# Estimates from a network trained on simulations for materials that may not exist

crystal, symmetry, method, d(log moment)/d(log volume)
Co2Ni5, C2/m, ML-r2SCAN, 0.60
Tl2CaNiN6O12, #202, ML-r2SCAN+U, -0.04